Crystal, Symmetry, System, Theory, Remark, Transition level above valence band (0/-1) [eV]
Sr₃Al₂P₄, "C2/c, No. 15", Al(P), ML-DD-RSH-CAM, further charges may be stable, 1.15